All values below are estimates from a machine-learned model of what the named method would give, not calculations or measurements. Some random noise has been added.

When interstitial Zn paired with a Te-for-N substitution in β-N4Si3 (P6_3/m) is treated with ML-estimated DFT-HSE06, the complex binding energy for neutral pair from neutral constituents (positive means attraction) is 0.3 eV.
For the (Al_{i} + Hf_{i}) complex in hexagonal La2O3 (P-3m1), the association energy (positive = bound) for neutral defects at the ML-estimated DFT-HSE06 level of theory is about -0.25 eV.
Turning to an empty Se lattice site immediately neighbouring P at a site normally held by W in 1L-WSe2, the ML-estimated DFT-HSE06 binding energy (cost of moving the two defects far apart, all species neutral) amounts to 1.6 eV.
Within ML-estimated DFT-HSE06, the binding energy Eb (neutral pair from neutral constituents, positive if bound) for Te on O's site next to interstitial Fe in β-Ga2O3 (C2/m) comes to -0.9 eV.
System: interstitial Hf next to interstitial Hf in anatase TiO2 (I41/amd); functional: ML-estimated DFT-HSE06; binding energy of the complex (isolated defects minus complex) for neutral pair from neutral constituents: 0.12 eV.
ML-estimated DFT-HSE06 puts the binding energy (positive if they attract) (between neutral defects) for the (Bi_C–As_C) defect complex in 3C-SiC at 0.38 eV.
Note on the (V_Zr + In_Zr) complex in hafnium zirconium oxide HfZrO4 (Pc, ordered alloy structure): binding energy Eb (positive means attraction) for neutral defects with ML-estimated DFT-HSE06 is -0.4 eV.
For Na on Si's site next to interstitial W in ZrSiO4 (I41/amd), the ML-estimated DFT-HSE06 pair binding energy for neutral defects (> 0 is attractive) is about 9.5 eV.
ML-estimated DFT-HSE06 predicts the complex binding energy (neutral defects, positive means attraction) for the hydrogen-zirconium pair (Hᵢ–Zrᵢ) in cubic zinc telluride to be 2.2 eV.
The ML-estimated DFT-HSE06 number for the complex binding energy (neutral pair from neutral constituents, positive means attraction) of the Te-Pt pair (Te$_\text{O}$–Pt$_\text{Ti}$) in rutile titanium(IV) oxide (P4$_{2}$/mnm, No. 136) is 1.9 eV.
This section concerns silicon on the oxygen site neighboring interstitial boron in tetragonal OSn, whose pair binding energy (energy released on pairing) for neutral defects in ML-estimated DFT-HSE06 is 1.3 eV.
As for the Ta–Al complex (Taᵢ–Alᵢ) in zinc-blende SZn, the binding energy (positive if they attract) (between neutral defects) with ML-estimated DFT-HSE06 comes out at 2.0 eV.
In the ML-estimated DFT-HSE06 description of H on P's site next to interstitial Cr in zinc-blende GaP (F-43m), the complex binding energy for neutral defects (energy cost of separating the pair) is 2.6 eV.
